These calculated values have been blurred a little, so none is exact

With approximate DFT-r2SCAN, we obtain for migration of the Zn interstitial in garnet Y3Al5O12 (2+ charge state) a three-dimensional migration energy of 0.61 eV.